# Estimates from a network trained on simulations (not calculations)

When Na15Zr2Co9 (space group P3, trigonal) is calculated with ML-DFT (r2SCAN), the square root of the mean-square Fermi velocity is 2.16 ×10⁵ m/s.
When Zr2Sc2Ga9Ni8 (space group P-1, triclinic) is calculated with ML-DFT (r2SCAN), the square root of the mean-square Fermi velocity is 3.46 ×10⁵ m/s.
We ran ML-DFT (r2SCAN) on Sc14Zn4Ge9Pd9 (space group F-43m) and found that its square root of the mean-square Fermi velocity is 2.48 ×10⁵ m/s.
When LaRh3Ge (space group I4mm) is calculated with ML-DFT (r2SCAN), the square root of the mean-square Fermi velocity is 3.93 ×10⁵ m/s.
When La3NiGa4 (space group Pmmn, orthorhombic) is calculated with ML-DFT (r2SCAN), the square root of the mean-square Fermi velocity is 2.79 ×10⁵ m/s.
When Sr2PtSi3 (space group Fmmm) is calculated with ML-DFT (r2SCAN), the square root of the mean-square Fermi velocity is 4.74 ×10⁵ m/s.
When Y6SrSe3S2 (space group C2/m, monoclinic) is calculated with ML-DFT (r2SCAN), the square root of the mean-square Fermi velocity is 4.16 ×10⁵ m/s.
When MgNi2Ga (space group Fm-3m, cubic) is calculated with ML-DFT (r2SCAN), the square root of the mean-square Fermi velocity is 6.25 ×10⁵ m/s.
We ran ML-DFT (r2SCAN) on Pd2CrSi (space group I4/mmm) and found that its square root of the mean-square Fermi velocity is 4.04 ×10⁵ m/s.
We ran ML-DFT (r2SCAN) on ordered V2Ga0.5Al0.5 (space group Cmmm, orthorhombic) and found that its square root of the mean-square Fermi velocity is 2.81 ×10⁵ m/s.
When YAgGa4 (space group P-6m2, hexagonal) is calculated with ML-DFT (r2SCAN), the square root of the mean-square Fermi velocity is 6.54 ×10⁵ m/s.
When La5Ge4 (space group Cmce, orthorhombic) is calculated with ML-DFT (r2SCAN), the square root of the mean-square Fermi velocity is 2.28 ×10⁵ m/s.
We ran ML-DFT (r2SCAN) on PtPdSc4 (space group C2/m, monoclinic) and found that its square root of the mean-square Fermi velocity is 3.18 ×10⁵ m/s.
When Sr2Pt3SnRu4 (space group P-4m2, tetragonal) is calculated with ML-DFT (r2SCAN), the square root of the mean-square Fermi velocity is 3.56 ×10⁵ m/s.
We ran ML-DFT (r2SCAN) on In2GaCoPd2 (space group Pmm2, orthorhombic) and found that its square root of the mean-square Fermi velocity is 4.53 ×10⁵ m/s.
We ran ML-DFT (r2SCAN) on SrTiIn11 (space group C2/m) and found that its square root of the mean-square Fermi velocity is 5.65 ×10⁵ m/s.